Neural-network predictions for known or invented materials (not calculations).

With ML-r2SCAN+SOC, we obtain for Li5CuO4 (C2/m) a spin-splitting coefficient α_VB of 0.0000 eV Å.
Calculations on Ba4Ra2P3H3 (P-1) with ML-r2SCAN+SOC yield a spin-splitting coefficient α_VB of 0.0000 eV Å.
Calculations on ordered Sr3Sb0.5P1.5 (P2_1/m) with ML-r2SCAN+SOC yield a spin-splitting coefficient α_VB of 0.0000 eV Å.
Calculations on Ba2YTaO6 (barium yttrium tantalate) (I4/m) with ML-r2SCAN+SOC yield a spin-splitting coefficient α_VB of 0.0000 eV Å.
With ML-r2SCAN+SOC, we obtain for K3SrMg4VS2O7 (P-1) a spin-splitting coefficient α_VB of 0.0000 eV Å.
Calculations on Ba3Y2Ga2Ag4Br18 (P-31c) with ML-r2SCAN+SOC yield a spin-splitting coefficient α_VB of 0.0000 eV Å.
With ML-r2SCAN+SOC, we obtain for Cs4NaK3F8 (R-3m) a spin-splitting coefficient α_VB of 0.0000 eV Å.
With ML-r2SCAN+SOC, we obtain for KAg2SbCl6 (R3) a spin-splitting coefficient α_VB of 0.1127 eV Å.